Estimated by a model fitted to DFT

ML-predicted HSE06 hybrid DFT run on cubic diamond (C), Sb_C–Sn_C (remark: shallow levels aren't counted) finished: transition level above valence band (+1/-1) = 5.13 eV
ML-predicted HSE06 hybrid DFT run on wurtzite AlN, Sn_Al–Zr_Al (remark: shallow levels aren't counted) finished: transition level above valence band (+2/0) = 3.65 eV
estimated HSE06 hybrid DFT run on wurtzite GaN (P63mc), interstitial Be next to interstitial N (remark: shallow levels aren't counted) finished: transition level above valence band (+3/+2) = 0.14 eV
ML-predicted HSE06 hybrid DFT run on baddeleyite-type HfO2, Cr_i–K_i (remark: shallow levels aren't counted) finished: transition level above valence band (+2/+1) = 3.46 eV